compound, space group, functional, refractive index
rhombohedral Al3ScTe6, R-3m, ML-r2SCAN and r2SCAN+rVV10, 2.8
monoclinic SrBa5S6, C2/m, ML-r2SCAN and r2SCAN+rVV10, 2.1
CaMnGe2O6, C2/c, ML-HSE06, 1.8
MgSiO(TaO4), Cc, ML-HSE06, 1.9